Estimates, from a fitted model

Columns: ML-estimated C12 [GPa]; ML-estimated hardness [GPa]; ML-estimated formation enthalpy [eV per atom]; ML-estimated highest phonon frequency [cm⁻¹]; ML-estimated melting point [K]
Rb2HfAl2O6, 65 7.5 -3.17 876 1844
BaRbF3, 22.0 0.81 -3.64 288 1299
Mo3Sb5.3Te1.7, 72 4.71 -0.17 262 1488
Ba3EuSe4Cl, 16.5 1.90 -2.32 217 1678
PdBr3, 13.2 1.06 -0.39 245 511
NaSrF3, 27.9 1.06 -3.70 375 1306
GaSn3, 43.8 0.93 -0.06 150 495
Bi7Nb4Ni4, 59 3.34 -0.15 258 1152
S0.71Cd0.29, 32.3 2.06 -0.45 455 937
Hf(TeO4)2, 75 9.4 -1.81 899 1544
Zn3Al2(GeO4)3, 124 13.2 -2.36 883 1762
MnInFe2, 92 3.77 0.02 243 1396
Fe0.95O0.92Se0.08, 114 5.5 -1.39 528 1533
Na3Li3Sb2, 17.6 1.98 -0.62 325 1071
Sm2Ti2S7, 52 3.23 -1.87 389 1529
Ca2Ti(SiO4)2, 95 7.4 -3.33 1022 1640
CrB1.4O0.6 (P6/mmm), 135 18.0 -0.95 894 2041
YbNiSi, 46.0 5.6 -0.75 333 1564
CeRh4Cd, 138 4.18 -0.48 251 1672
LiMgF3, 52 2.86 -3.63 541 1185
Fe0.69Rh0.31, 152 3.06 -0.10 271 1653
Co0.95Mn0.05O2H2, 57 3.19 -1.14 3645 886
MnP2 (P6422), 49.3 11.5 -0.44 494 1408
K2SI6 (Fm-3m), 11.6 0.73 -0.64 260 716
GeC, 114 24.4 0.12 772 2030
CsBaBr3, 10.5 0.313 -2.42 130 1038
Fe2Ge, 118 4.77 -0.08 299 1242
BaLu, 13.7 0.62 -0.02 92.5 1214
DyAl2Co2C (I4/mmm), 82 6.9 -0.52 629 1716